Estimated by a model fitted to DFT

surrogate HSE06 hybrid DFT gives Be on Zn's site next to a vacancy of Zn in wurtzite ZnO (P63mc) a binding energy (neutral defects, > 0 is attractive) of 0.49 eV.